Machine-learning estimates, not calculations

With ML-predicted HSE06, we obtain for Ga on C's site next to Ge on Si's site in 4H-SiC an energy released by the reaction Ga_C(-1) + Ge_Si(0) → Ga_C–Ge_Si(-1) of -0.07 eV. Calculations on Zr on the Sn sublattice and a single Zn atom replacing Sn side by side in tetragonal rutile SnO2 with ML-estimated HSE06 yield a binding energy (positive if they attract) (Zn_Sn(0) + Zr_Sn(0) → Zn_Sn–Zr_Sn(0)) of 0.56 eV. With ML-predicted HSE06, we obtain for Se on N's site next to interstitial N in wurtzite AlN a defect-pair binding energy for Se_N(+1) + N_i(-3) → Se_N–N_i(-2) of 2.06 eV. Calculations on the W_Zr-Cu_i complex in monoclinic ZrO2 with surrogate HSE06 yield a binding energy for all-neutral constituents of 0.7 eV. Calculations on a N_i interstitial beside a vacancy on the O site in α-quartz SiO2 with ML-HSE06 yield a defect-pair binding energy for v_O(0) + N_i(0) → v_O–N_i(0) of 2.31 eV. With ML-HSE06, we obtain for an O vacancy paired with a C atom at an interstitial site in wurtzite ZnO a defect-pair binding energy for v_O(0) + C_i(0) → v_O–C_i(0) of 1.08 eV. With ML-HSE06, we obtain for iron replacing an aluminum atom paired with an extra, interstitial potassium atom in α-Al2O3 a neutral complex dissociation energy of 4.65 eV. Calculations on Sb substituting for Ga paired with a Na_i interstitial in monoclinic Ga2O3 with estimated HSE06 yield a binding energy (positive if they attract) (between neutral defects) of 0.16 eV. Calculations on Ca on Hf's site next to Si on Zr's site in HfZrO4 (space group Pc) (an ordered alloy) with ML-predicted HSE06 yield a binding energy (positive if they attract) (Ca_Hf(-2) + Si_Zr(0) → Ca_Hf–Si_Zr(-2)) of 0.54 eV. Calculations on Sb on the C sublattice with Mg at a site normally held by C as its nearest neighbour in C (space group Fd-3m) with estimated HSE06 yield a pair binding energy at total charge +1 of 4.33 eV. Calculations on a complex of potassium in place of one gallium atom and a vacant nitrogen site in wurtzite GaN with ML-HSE06 yield a reaction energy gain for K_Ga(-2) + v_N(+1) → K_Ga–v_N(-1) of 2.58 eV. With ML-estimated HSE06, we obtain for the La_Hf-Mn_Hf complex in m-HfO2 a complex binding energy with E_F at the conduction band's bottom of -0.33 eV. Calculations on the Si interstitial directly beside an interstitial Li atom in c-Si with estimated HSE06 yield a pair binding energy at total charge 0 of 1.16 eV. Calculations on the F_O-Y_Hf complex in HfSiO4 (space group I41/amd) with estimated HSE06 yield a binding energy (positive if they attract) (F_O(+1) + Y_Hf(-1) → F_O–Y_Hf(0)) of 0.65 eV. Calculations on B on La's site next to a vacancy of O in hexagonal La2O3 (space group P-3m1) with ML-estimated HSE06 yield an energy gain upon B_La(+2) + v_O(+2) → B_La–v_O(+4) of 0.44 eV. Calculations on B on In's site next to Sn on In's site in InGaZnO4 (space group P2/m) (an ordered alloy) with ML-predicted HSE06 yield a binding energy (positive if they attract) (between neutral defects) of 0.06 eV.